Within ML-HSE06, silver-site samarium in Ag1 O1 Rb1 (space group I4/mmm) (remark: further charges may be stable; 4f levels left out) is found to have a charge-state transition level (+/0) referenced to the VBM of 2.32 eV.

The point defect Cd_Mo in orthorhombic Mo2NiO7 (space group Pbcn, orthorhombic) was studied in ML-r²SCAN with HSE06 band edges (remark: further charges may be stable), where its charge-state transition level (+/0) referenced to the VBM equals 1.36 eV.

F on Se's site in Sr2Ge2Se5 (space group P21/c) was studied in ML-r²SCAN+rVV10 with HSE06 band edges (remark: further charges may be stable), where its charge-state transition level (+/0) referenced to the VBM equals 1.33 eV.

N on O's site in LiVO2F2 (space group P21) was studied in ML-r²SCAN with HSE06 band edges (remark: further charges may be stable), where its charge-state transition level (+/0) referenced to the VBM equals 1.60 eV.

The point defect v_N in tetragonal Li8N2Se (space group I4_1md, tetragonal) was studied in ML-HSE06 (remark: further charges may be stable), where its charge-state transition level (+/0) referenced to the VBM equals 2.99 eV.

Within ML-HSE06, the point defect Cl_Se in monoclinic B4Ba2Se13 (space group P2_1/c, monoclinic) (remark: further charges may be stable) is found to have a charge-state transition level (+/0) referenced to the VBM of 0.79 eV.

The point defect v_Y in rhombohedral GaO6Y3 (space group R-3, rhombohedral) was studied in ML-HSE06 (remark: further charges may be stable), where its charge-state transition level (+/0) referenced to the VBM equals 1.25 eV.

The point defect Se_Tl in tetragonal GaSe2Tl (space group I-4m2, tetragonal) was studied in ML-r²SCAN+rVV10 with HSE06 band edges (remark: further charges may be stable), where its charge-state transition level (+/0) referenced to the VBM equals 0.35 eV.

Within ML-r²SCAN with HSE06 band edges, the point defect P_Si in monoclinic Ag4CdS7Si2 (space group Cc, monoclinic) (remark: further charges may be stable) is found to have a charge-state transition level (+/0) referenced to the VBM of 1.42 eV.

Within ML-r²SCAN with HSE06 band edges, Yb on Mg's site in Li3MgScZrN4 (space group Cm) (remark: further charges may be stable) is found to have a charge-state transition level (+/0) referenced to the VBM of 1.94 eV.

Within ML-HSE06, the point defect S_N in triclinic C9H15N3O6S (space group P-1, triclinic) (remark: further charges may be stable) is found to have a charge-state transition level (+/0) referenced to the VBM of 2.13 eV.

Interstitial P in Mg3CdSn4P8 (space group P1) was studied in ML-HSE06 (remark: further charges may be stable), where its charge-state transition level (+/0) referenced to the VBM equals 0.95 eV.

Within ML-DD-RSH-CAM, the point defect Li_i in trigonal BaO6Sb2 (space group P-31m, trigonal) (remark: further charges may be stable) is found to have a charge-state transition level (+/0) referenced to the VBM of 6.48 eV.

Within ML-r²SCAN with HSE06 band edges, O on F's site in Cr2Ag2GeF10 (space group Pnma) (remark: further charges may be stable) is found to have a charge-state transition level (+/0) referenced to the VBM of 0.51 eV.

Within ML-r²SCAN with HSE06 band edges, the point defect S_i in triclinic OS7Se4Sr12 (space group P-1, triclinic) (remark: further charges may be stable) is found to have a charge-state transition level (+/0) referenced to the VBM of 0.34 eV.

Within ML-HSE06, the point defect C_O in orthorhombic GeLi4O4 (space group Cmcm, orthorhombic) (remark: further charges may be stable) is found to have a charge-state transition level (+/0) referenced to the VBM of 2.67 eV.

The point defect B_P in cubic BP (space group F-43m, cubic) was studied in ML-HSE06 (remark: further charges may be stable), where its charge-state transition level (+/0) referenced to the VBM equals 0.15 eV.

The point defect Zr_Er in cubic Cl6Cs2ErNa (space group Fm-3m, cubic) was studied in ML-r²SCAN+rVV10 with HSE06 band edges (remark: further charges may be stable; 4f levels left out), where its charge-state transition level (+/0) referenced to the VBM equals 4.13 eV.

Within ML-r²SCAN+rVV10 with HSE06 band edges, the point defect Mg_Cu in cubic Cu3NbTe4 (space group P-43m, cubic) (remark: further charges may be stable) is found to have a charge-state transition level (+/0) referenced to the VBM of 1.02 eV.

Within ML-DD-RSH-CAM, the point defect Sn_Ti in monoclinic Ba2O4Ti (remark: further charges may be stable) is found to have a charge-state transition level (+/0) referenced to the VBM of 2.24 eV.

The point defect S_Mg in orthorhombic Ca6Mg3S10Sr (space group Cmc2_1, orthorhombic) was studied in ML-HSE06 (remark: further charges may be stable), where its charge-state transition level (+/0) referenced to the VBM equals 0.82 eV.

The point defect Ti_Nb in wolframite InNbO4 was studied in ML-r²SCAN with HSE06 band edges (remark: further charges may be stable), where its charge-state transition level (+/0) referenced to the VBM equals 1.04 eV.

Within ML-r²SCAN+rVV10 with HSE06 band edges, Pm on Ca's site in MgCa4S5 (space group R3m) (remark: further charges may be stable; 4f levels left out) is found to have a charge-state transition level (+/0) referenced to the VBM of 3.32 eV.

Nb on Ca's site in Ca3Cu2Zn2As4 (space group P-3m1) was studied in ML-HSE06 (remark: further charges may be stable), where its charge-state transition level (+/0) referenced to the VBM equals 0.03 eV.

The point defect F_S in orthorhombic CuNaS3Ti (space group Pnma, orthorhombic) was studied in ML-r²SCAN with HSE06 band edges (remark: further charges may be stable), where its charge-state transition level (+/0) referenced to the VBM equals 0.75 eV.

Within ML-DD-RSH-CAM, the point defect Se_i in tetragonal In6KSe12Tl5 (space group P4/nbm, tetragonal) (remark: further charges may be stable) is found to have a charge-state transition level (+/0) referenced to the VBM of 0.41 eV.

The point defect F_S in cubic CdS (space group Fm-3m, cubic) was studied in ML-r²SCAN with HSE06 band edges (remark: further charges may be stable), where its charge-state transition level (+/0) referenced to the VBM equals 1.20 eV.

Within ML-DD-RSH-CAM, the point defect v_O in triclinic O12SnSr4Zr3 (space group P-1, triclinic) (remark: further charges may be stable) is found to have a charge-state transition level (+/0) referenced to the VBM of 4.19 eV.

V on Hf's site in HfO2 (space group Pca21) was studied in ML-HSE06 (remark: further charges may be stable), where its charge-state transition level (+/0) referenced to the VBM equals 1.68 eV.

The point defect Cl_O in monoclinic MoO6Zn3 (space group P2, monoclinic) was studied in ML-r²SCAN with HSE06 band edges (remark: further charges may be stable), where its charge-state transition level (+/0) referenced to the VBM equals 2.76 eV.

Within ML-r²SCAN with HSE06 band edges, V on Tm's site in RbTmO2 (space group R-3m) (remark: further charges may be stable; 4f levels left out) is found to have a charge-state transition level (+/0) referenced to the VBM of 2.73 eV.

Al on Mg's site in Cu2MgGeTe4 (space group I-42m) was studied in ML-r²SCAN+rVV10 with HSE06 band edges (remark: further charges may be stable), where its charge-state transition level (+/0) referenced to the VBM equals 0.88 eV.